AlZr₂O₅ [Cmcm, No. 63] was studied in ML-r²SCAN+U, where its Young's modulus equals 180 GPa.
Within ML-r²SCAN+rVV10, RbAlS₂ [C2/c, No. 15] is found to have a Young's modulus of 33.2 GPa.
RbRu2S2 [I4/mmm] was studied in ML-r²SCAN, where its Young's modulus equals 87 GPa.
RbTl₄Cl₅ [Immm, No. 71] was studied in ML-r²SCAN+rVV10, where its Young's modulus equals 17.7 GPa.
Sr₇Al(BO₃)₆ [R-3, No. 148] was studied in ML-r²SCAN, where its Young's modulus equals 101 GPa.
Within ML-r²SCAN+rVV10, Tb3PS3 [R3c] is found to have a Young's modulus of 121 GPa.
SrAlAgSb₂ [P4/nmm, No. 129] was studied in ML-r²SCAN, where its Young's modulus equals 47.2 GPa.
Ga₂Co₆Sn₁₀Pt₉ [P4/nmm, No. 129] was studied in ML-r²SCAN, where its Young's modulus equals 123 GPa.